Learned estimates of DFT results for known or invented materials (not calculations)

| compound | space group | system | method | remark | result |
|---|---|---|---|---|---|
| RuIrTaSe6 | P1 | Ir_Ru defect, growth conditions most conducive to defect formation | ML-r²SCAN+rVV10 with HSE06 band edges | further charges may be stable | defect formation energy at mid-gap 0.11 eV |
| Sr2SnSiAs4 | I-4 | Cr_Sn defect | an ML model of the study of a defect (r²SCAN+rVV10, against HSE06's band edges) | further charges may be stable | E_f(defect) at EF = (EV + EC)/2 for the most favorable chemical potentials 0.86 eV |
| Hg4BeS5 | I-4m2 | Be vacancy, in the growth that favours it most | ML-r²SCAN with HSE06 band edges | further charges may be stable | defect formation energy at mid-gap 1.18 eV |
| Ga2Al2P2O9 | P21 | interstitial Li, in the growth that favours it most | ML-r²SCAN with HSE06 band edges | further charges may be stable | defect formation energy at mid-gap 1.46 eV |
| MgSiO3 | Pbca | N on O's site, in the growth that favours it most | ML-r²SCAN with HSE06 band edges | further charges may be stable | defect formation energy at mid-gap 1.67 eV |
| Nd(SO4)(OH) | P21/c | Cl_i defect | an ML model of the study of a defect (r²SCAN, against HSE06's band edges) | further charges may be stable | E_f(defect) at EF = (EV + EC)/2 for the most favorable chemical potentials 3.26 eV |
| Ba2As2Se5 | P21 | I on Se's site, in the growth that favours it most | ML-r²SCAN with HSE06 band edges | further charges may be stable | defect formation energy at mid-gap 1.30 eV |
| CaTiTeO6 | P312 | Cl on O's site, in the growth that favours it most | ML-r²SCAN with HSE06 band edges | further charges may be stable | defect formation energy at mid-gap 1.29 eV |